Estimated by a model fitted to DFT

| compound | functional | remark | result |
|---|---|---|---|
| TaB₂ (0001) (P6/mmm) on TbMg (100) (Pm3̄m) | ML-r2SCAN+rVV10 | - | work of separation per unit area 3.91 J m⁻² |
| ZrW₂ (110) (Fd3̄m) on SrRuO₃ (010) (Pnma) | ML-r2SCAN+rVV10 | - | work of separation per unit area 4.77 J m⁻² |
| NiAl (110)/ZnF₂ (110) (rutile type) | ML-r2SCAN+rVV10 | this method failed a lab check: a work of adhesion's change between two substrates | interface separation energy 0.84 J m⁻² |
| SrS (100) (Fm3̄m) on KO (010) (Cmce) | ML-r2SCAN+rVV10 | - | work of separation per unit area 0.38 J m⁻² |
| CoSi (100) (P2₁3) on Mo (110) (Im3̄m) | ML-r2SCAN+rVV10 | - | work of separation per unit area 4.52 J m⁻² |
| P63/mmc TiSe(10-10) on Cmcm CaTi2O4(021) | ML-r2SCAN+rVV10 | - | work of separation per unit area 1.68 J m⁻² |
| YB₁₂ (110) (Fm3̄m) on TaSi₂ (101̄0) (P6₄22) | ML-r2SCAN+rVV10 | - | work of separation per unit area 3.58 J m⁻² |
| P-6m2 NbN(10-10) on I4/mcm CuAl2(101) | ML-r2SCAN+rVV10 | - | work of separation per unit area 2.42 J m⁻² |
| PbTe (111) (Fm3̄m) on SnS (100) (Pnma) | ML-r2SCAN+rVV10 | - | work of separation per unit area 0.33 J m⁻² |
| Bi (0001) (R3̄m) on In (101) (I4/mmm) | ML-r2SCAN+rVV10 | - | work of separation per unit area 0.55 J m⁻² |
| Ag₃Sn (100) (Pmmn) on Ba₂CaWO₆ (101) (I4/m) | ML-r2SCAN+rVV10 | this method failed a lab check: work of separation | work of separation per unit area 0.85 J m⁻² |
| I4/mcm Hf2Ge(112) on Pmmn Ag3Sn(100) | ML-r2SCAN+rVV10 | - | work of separation per unit area 2.62 J m⁻² |
| BN (111)A (F4̄3m) on ZnTe (111)B (F4̄3m) | ML-r2SCAN+rVV10 | - | work of separation per unit area 1.18 J m⁻² |
| Nb₂C (100) (Pnma) on Ru (101̄1) (P6₃/mmc) | ML-r2SCAN+rVV10 | - | work of separation per unit area 4.42 J m⁻² |
| Pnma Co2Si(001) on R-3m AgScO2(0001) | ML-r2SCAN+rVV10 | this method failed a lab check: work of separation | work of separation per unit area 2 J m⁻² |
| KH (110) (Fm3̄m) on NaErS₂ (101̄4) (R3̄m) | ML-r2SCAN+rVV10 | - | work of separation per unit area 0.5 J m⁻² |
| I-42d CuAlTe2(001) on F-43m CdS(110) | ML-r2SCAN+rVV10 | - | work of separation per unit area 0.46 J m⁻² |
| AgInO₂ (011̄2) (R3̄m) on FeF₂ (110) (P4₂/mnm) | ML-r2SCAN+rVV10 | - | work of separation per unit area 1.42 J m⁻² |
| P-3m1 Ni2In3(01-11) on Pm-3m PaIr3(100) | ML-r2SCAN+rVV10 | - | work of separation per unit area 3.22 J m⁻² |
| Pd (111)/B-terminated TiB₂ (0001) (aluminium diboride type) | ML-r2SCAN+rVV10 | this method has passed no lab check, and failed one on pairs that react | interface separation energy 4.5 J m⁻² |
| Ga (111) (Cmce) on NiAl (110) (Pm3̄m) | ML-r2SCAN+rVV10 | - | work of separation per unit area 2.29 J m⁻² |
| LuPd (110) (Pm3̄m) on TlBr (100) (Pm3̄m) | ML-r2SCAN+rVV10 | this method failed a lab check: work of separation | work of separation per unit area 0.86 J m⁻² |
| ScPt₃ (111) (Pm3̄m) on WSe₂ (0001) (P6₃/mmc) | ML-r2SCAN+rVV10 | this method failed a lab check: work of separation | work of separation per unit area 1.16 J m⁻² |
| GaAs (100) (F4̄3m) on MoS₂ (0001) (R3m) | ML-r2SCAN+rVV10 | - | work of separation per unit area 0.32 J m⁻² |